Rough figures, taken from calculations and perturbed at random.

Density functional theory with approximate r2SCAN with HSE06 band edges puts the hole barrier for the Hf3Si2/Si(001) interface, with segregated Au (remark: this method failed its lab check) at 0.52 eV.
The binding energy (positive if they attract) (S_O(+4) + v_Hf(0) → S_O–v_Hf(+4)) that approximate PBE0 assigns to the Hf vacancy next to a S substitutional on O in monoclinic HfO2 (remark: the host may rearrange around S_O–v_Hf(+4); S_O–v_Hf can rearrange into a lower defect; the host may rearrange around v_Hf(0)) is about 9.1 eV.
The approximate r2SCAN+rVV10 with HSE06 band edges data give the hole barrier from the lower sheet into the upper for SnSb2Te4 on PtTe2 (remark: this method failed a lab check: barrier for holes) as -0.02 eV.
The approximate DFT (r2SCAN) data give the migration barrier (along [1 0 1]) for interstitial vanadium diffusion in monoclinic HfO2 (2+ charge state, unpaired electrons: 3) as 2.68 eV.
